tetragonal La₂Mg₃Ga₃P₉Pd₂ (I4₁/a); ML-r2SCAN; width of hyperbolic range: 0.001 eV
hexagonal ZnPd₃Mg₂ (P6₃/mmc); ML-r2SCAN; width of hyperbolic range: 0.000 eV
tetragonal AgPd₅Sb (P4/mmm); ML-r2SCAN; width of hyperbolic range: 0.000 eV
monoclinic Ga₅BaN₆ (C2/m); ML-r2SCAN; width of hyperbolic range: 0.042 eV
Tb2Pt2In3Sn (Cm); ML-r2SCAN; width of hyperbolic range: 0.000 eV
tetragonal Rh₁₂Zn₁₂Zr₃Mg₄Sr₂ (P4/mmm); ML-r2SCAN; width of hyperbolic range: 0.000 eV
orthorhombic Pd₃AgCa₃ (Imm2); ML-r2SCAN; width of hyperbolic range: 0.000 eV
hexagonal Pt₂MgB (P6₂22); ML-r2SCAN; width of hyperbolic range: 0.000 eV